Every entry in this file is a machine-learned estimate of what the listed functional would return, not a calculated or measured result. Some random noise has been added.

In the ML-predicted HSE06 description of a single Ga4V defect in diamond-cubic Ge (Fd-3m) with the Ni_i defect attached, the interstitial binding energy (relative to the existing neutral cluster and a distant neutral interstitial, positive if bound) is 2.46 eV.
This section concerns the Ni(Ge)–Coᵢ complex in rutile GeO₂ (No. 136), whose complex binding energy (neutral defects, isolated defects minus complex) in ML-predicted HSE06 is about 3.3 eV.
The ML-predicted r²SCAN functional places the segregation energy per dopant atom for As at a site normally held by Ge at the buried interface of NiSi (MnP type)-covered Ge(110) (remark: an idealized interface) at about -0.9 eV.
Within ML-predicted r²SCAN, the interface segregation energy (lowest-energy interface site minus semiconductor bulk site) for the O_i defect at the interface between In and SiGe(100) (remark: an idealized interface) comes to -0.5 eV.
